Properties predicted by machine learning:

Q: What does ML-r2SCAN+rVV10 give for RbErBeTe3 (space group Cmcm, No. 63)?
A: The electron effective mass is 0.52 m₀.

Task: estimate the ML-r2SCAN, over all directions result for Hf7Tl4O16 (space group Pbcn).
Answer: electron effective mass 0.66 m₀

Task: estimate the ML-r2SCAN+rVV10 result for C16H18O2 (space group P-1, No. 2).
Answer: electron effective mass 4.7 m₀

Q: What does ML-r2SCAN+rVV10 give for Na3AuAl4Si8O24 (space group P2)?
A: The electron effective mass is 0.62 m₀.

Task: estimate the ML-r2SCAN+rVV10 result for (NH3)2·H2O (space group P2_1/c, No. 14).
Answer: electron effective mass 0.57 m₀

Task: estimate the ML-DFT-r2SCAN result for Tm3Sb5O12 (space group I-43m, No. 217).
Answer: electron effective mass 3.2 m₀

Q: What does ML-r2SCAN+rVV10, without spin-orbit coupling, over all directions give for DyMg2Cr3S8 (space group P4/mmm, No. 123)?
A: The electron effective mass is 0.69 m₀.

Task: estimate the ML-DFT-r2SCAN result for MgYF5 (space group P4/mmm, No. 123).
Answer: electron effective mass 0.82 m₀